- amorphous SiO2/HfO2 with a mixed-oxide dipole layer (75% Te, 25% La): ML-DFT (r2SCAN) (remark: a learned potential made the glass; this method failed a lab check; the HfO2 is largely crystalline) threshold shift -0.728 V
- amorphous SiO2/HfO2 with a mixed-oxide dipole layer (50% B, 50% In): ML-DFT (r2SCAN) (remark: a learned potential made the glass; this method failed a lab check; the HfO2 is largely crystalline) threshold shift -0.122 V
- amorphous SiO2/HfO2 with a mixed-oxide dipole layer (75% Nb, 25% U): ML-DFT (r2SCAN) (remark: a learned potential made the glass; this method failed a lab check; the HfO2 is largely crystalline) threshold shift -0.259 V
- amorphous SiO2/HfO2 with an oxide layer of 50% Eu and 50% Ho: ML-DFT (r2SCAN) (remark: a learned potential made the glass; this method failed a lab check; the HfO2 is largely crystalline) threshold shift -0.395 V
- amorphous SiO2/HfO2 with a mixed-oxide dipole layer (50% Al, 50% Hg): ML-DFT (r2SCAN) (remark: a learned potential made the glass; this method failed a lab check; the HfO2 is largely crystalline) threshold shift -0.457 V
- amorphous SiO2/HfO2 with a mixed-oxide dipole layer (75% Po, 25% Nb): ML-DFT (r2SCAN) (remark: a learned potential made the glass; this method failed a lab check; the HfO2 is largely crystalline) threshold shift -0.855 V
- amorphous SiO2/HfO2 with a mixed-oxide dipole layer (75% Ga, 25% Ge): ML-DFT (r2SCAN) (remark: a learned potential made the glass; this method failed a lab check; the HfO2 is largely crystalline) threshold shift 0.111 V
- amorphous SiO2–HfO2 dielectric stack whose Ac–Tl–O interlayer contains 3.6×10¹⁴ cations per square centimetre (50% Ac and 50% Tl): ML-DFT (r2SCAN) (remark: a learned potential made the glass; this method failed a lab check; the HfO2 is largely crystalline) threshold shift -0.909 V
- amorphous SiO2/HfO2 with a mixed-oxide dipole layer (75% Ac, 25% Ba): ML-DFT (r2SCAN) (remark: a learned potential made the glass; this method failed a lab check; the HfO2 is largely crystalline) threshold shift -0.826 V
- amorphous SiO2/HfO2 with a mixed-oxide dipole layer (75% La, 25% Tc): ML-DFT (r2SCAN) (remark: a learned potential made the glass; this method failed a lab check; the HfO2 is largely crystalline) threshold shift -0.533 V
- amorphous SiO2/HfO2 with a mixed-oxide dipole layer (50% B, 50% Ge): ML-DFT (r2SCAN) (remark: a learned potential made the glass; this method failed a lab check; the HfO2 is largely crystalline) threshold shift -0.146 V
- amorphous SiO2/HfO2 with a mixed-oxide dipole layer (75% Cs, 25% Ho): ML-DFT (r2SCAN) (remark: a learned potential made the glass; this method failed a lab check; the HfO2 is largely crystalline) threshold shift -1.754 V
- amorphous SiO2/HfO2 with a mixed-oxide dipole layer (75% Sn, 25% Na): ML-DFT (r2SCAN) (remark: a learned potential made the glass; this method failed a lab check; the HfO2 is largely crystalline) threshold shift -0.449 V
- amorphous SiO2/HfO2 with an oxide layer of Ag: ML-DFT (r2SCAN) (remark: a learned potential made the glass; this method failed a lab check; the HfO2 is largely crystalline) threshold shift -0.945 V
- amorphous SiO2/HfO2 with an oxide layer of 75% B and 25% W: ML-DFT (r2SCAN) (remark: a learned potential made the glass; this method failed a lab check; the HfO2 is largely crystalline) threshold shift -0.197 V
- amorphous SiO2/HfO2 with a mixed-oxide dipole layer (75% Rb, 25% Mo): ML-DFT (r2SCAN) (remark: a learned potential made the glass; this method failed a lab check; the HfO2 is largely crystalline) threshold shift -1.651 V
- amorphous SiO2/HfO2 with an oxide layer of 75% Mg and 25% Po: ML-DFT (r2SCAN) (remark: a learned potential made the glass; this method failed a lab check; the HfO2 is largely crystalline) threshold shift -0.640 V
- amorphous SiO2/HfO2 with an oxide layer of 50% In and 50% Rb: ML-DFT (r2SCAN) (remark: a learned potential made the glass; this method failed a lab check; the HfO2 is largely crystalline) threshold shift -1.204 V
- amorphous SiO2/HfO2 with a mixed-oxide dipole layer (50% Mo, 50% Lu): ML-DFT (r2SCAN) (remark: a learned potential made the glass; this method failed a lab check; the HfO2 is largely crystalline) threshold shift -0.114 V
- amorphous SiO2/HfO2 with a mixed-oxide dipole layer (75% Sn, 25% U): ML-DFT (r2SCAN) (remark: a learned potential made the glass; this method failed a lab check; the HfO2 is largely crystalline) threshold shift -0.071 V
- amorphous SiO2/HfO2 with an oxide layer of 75% Ho and 25% Mg: ML-DFT (r2SCAN) (remark: a learned potential made the glass; this method failed a lab check; the HfO2 is largely crystalline) threshold shift -0.348 V
- amorphous SiO2/HfO2 with a mixed-oxide dipole layer (75% Rb, 25% Mg): ML-DFT (r2SCAN) (remark: a learned potential made the glass; this method failed a lab check; the HfO2 is largely crystalline) threshold shift -1.785 V
- amorphous SiO2/HfO2 with a mixed-oxide dipole layer (75% Pr, 25% Y): ML-DFT (r2SCAN) (remark: a learned potential made the glass; this method failed a lab check; the HfO2 is largely crystalline) threshold shift -0.572 V
- amorphous SiO2/HfO2 with a mixed-oxide dipole layer (75% Al, 25% Sn): ML-DFT (r2SCAN) (remark: a learned potential made the glass; this method failed a lab check; the HfO2 is largely crystalline) threshold shift 0.088 V
- amorphous SiO2/HfO2 with a mixed-oxide dipole layer (75% Ho, 25% Dy): ML-DFT (r2SCAN) (remark: a learned potential made the glass; this method failed a lab check; the HfO2 is largely crystalline) threshold shift -0.352 V
- amorphous SiO2/HfO2 with a mixed-oxide dipole layer (75% Ti, 25% In): ML-DFT (r2SCAN) (remark: a learned potential made the glass; this method failed a lab check; the HfO2 is largely crystalline) threshold shift -0.088 V
- amorphous SiO2/HfO2 with an oxide layer of 50% Ba and 50% Sm, at 3.6×10¹⁴ cations/cm²: ML-DFT (r2SCAN) (remark: a learned potential made the glass; this method failed a lab check; the HfO2 is largely crystalline) threshold shift -1.003 V
- amorphous SiO2/HfO2 with an oxide layer of 75% V and 25% Li: ML-DFT (r2SCAN) (remark: a learned potential made the glass; this method failed a lab check; the HfO2 is largely crystalline) threshold shift -0.522 V
- amorphous SiO2/HfO2 with an oxide layer of 50% La and 50% Lu: ML-DFT (r2SCAN) (remark: a learned potential made the glass; this method failed a lab check; the HfO2 is largely crystalline) threshold shift -0.449 V
- amorphous SiO2/HfO2 with an oxide layer of 75% Pr and 25% Nb: ML-DFT (r2SCAN) (remark: a learned potential made the glass; this method failed a lab check; the HfO2 is largely crystalline) threshold shift -0.463 V
- amorphous SiO2/HfO2 with an oxide layer of 75% Gd and 25% Na: ML-DFT (r2SCAN) (remark: a learned potential made the glass; this method failed a lab check; the HfO2 is largely crystalline) threshold shift -0.849 V
- amorphous SiO2/HfO2 with an oxide layer of 75% Y and 25% Gd: ML-DFT (r2SCAN) (remark: a learned potential made the glass; this method failed a lab check; the HfO2 is largely crystalline) threshold shift -0.410 V